VAl10 (Fd-3m) by ML-DFT-r2SCAN -> interband ε2 at 1 eV 77
FeNi2O6 (P-31m, trigonal) by ML-r2SCAN+U+rVV10 -> V/N 9.06 Å3/atom
CsIrTeO6 (Imma, orthorhombic), 300 K by ML-DFT-r2SCAN -> lattice thermal diffusivity αL 2.83 mm²/s
CaGaTaO5 (C2/c, monoclinic) by ML-DFT-r2SCAN -> hole Fröhlich parameter αh 5.5
Bi3AlS6 (P21/m, monoclinic) by ML-r2SCAN+rVV10 -> mh* (DOS) 2.01 mₑ
Ag2IrO3 (C2/m, monoclinic), v_{O}× by ML-DFT-r2SCAN -> vacancy-induced change in total magnetic moment 0.010 μ_B
CsNaSiTeSe2 (C2/m, monoclinic) by ML-r2SCAN + spin-orbit coupling -> spin splitting ΔCB 0.0 meV
La2SeAgC (P4/mmm, tetragonal) by ML-DFT-r2SCAN -> reflectance at 450 nm 28.8 %
Sr27La3Ga18Pt2Au10 (P4/mmm, tetragonal) by ML-DFT-r2SCAN -> interband ε2 at 1.5 eV 21.5
ZnCo3(V2O7)2 (P21/c, monoclinic) by ML-r2SCAN+U shifted to the HSE06 gap -> energy at which direct absorption first reaches 1 per micrometre 3.27 eV
Mg2Ag4Ga (P1, triclinic) by ML-DFT-r2SCAN -> calculated density 7.28 g/cc
trigonal MgI2 (0001)/monoclinic InTaO4 (110) interface by ML-r2SCAN+rVV10 -> minimum distance across the interface d_min 3.16 Å
NbMo4B2 (Cmmm) by ML-DFT-r2SCAN -> interband ε2 at 1.25 eV 36.8
GaOCl (P41212) by ML-DFT-r2SCAN -> maximum phonon gap width Δω_max 121 cm⁻¹
LaIn3SiMo2 (P4/nmm, tetragonal) by ML-DFT-r2SCAN -> figure of merit ρλ along the optimal transport axis 17.5 ×10⁻¹⁶ Ω m²
PuSc4 (Imma, orthorhombic) by ML-DFT-r2SCAN -> formation energy with SOC 0.02 eV/atom
Sr6Ni2Sb3AsO18 (P63/mmc) by ML-r2SCAN+U -> energy separation to the next conduction band of the same spin 0.10 eV
SrGeRuO5 (C2/c) by ML-DFT-r2SCAN -> Curie–Weiss temperature -621 K
SrCu2SiSeS3 (P1) by ML-DFT-r2SCAN -> maximum longitudinal piezoelectric stress coefficient 0.60 C/m2
Ca2NbN3 (C2/c, monoclinic) by ML-DFT-r2SCAN -> minimum lattice contribution to the thermal conductivity 1.42 W m⁻¹ K⁻¹
Al2Ge2O7 (C2/m, monoclinic) by ML-DFT-HSE06 -> estimated min. direct gap (incl. SOC) 5.67 eV
Li5PuO6 (C2/m, monoclinic) by ML-DFT-r2SCAN -> C44 55.4 GPa
CaGdBO4 (I4mm, tetragonal) by ML-r2SCAN shifted to the HSE06 gap -> c-axis refractive index at 589 nm 1.91
Sr2Ti6TePd2Pb8 (Cmmm) by ML-DFT-r2SCAN (remark: probably metallic, and in good metals electrons carry most of the heat) -> minimum lattice contribution to the thermal conductivity 0.478 W m⁻¹ K⁻¹
BeF2 (Fm-3m, cubic) by ML-DFT-r2SCAN -> vibrational zero-point energy 85 meV atom⁻¹
Re3Pd2Ga (Cmmm, orthorhombic) by ML-DFT-r2SCAN -> longitudinal wave velocity 4.89 km s⁻¹
In24GaAl7N32 (P1) by ML-DFT-HSE06 -> estimated Eg (direct) 1.54 eV
RbSrSi2O5 (P21/c), at 300 K by ML-DFT-r2SCAN -> median heat-carrier MFP 13.0 nm
TbP (F-43m, cubic) by ML-DFT-r2SCAN -> square of the largest thickness-shear coupling factor k 2.0 %
Ca2Ni2Ag (P4/mbm, tetragonal) by ML-DFT-r2SCAN -> C33 87 GPa
RbHf2Br9 (P2/c), at 300 K by ML-r2SCAN+rVV10 -> κL 0.37 W m⁻¹ K⁻¹
Pd4Cu3Si2 (C2/m, monoclinic) by ML-DFT-r2SCAN -> fraction of daylight transmitted by a 10-nm-thick film 37.3 %